SrRhZnIn [R3m]
functional: ML-r2SCAN meta-GGA
interband contribution to ε_2 at 1.25 eV: 19.9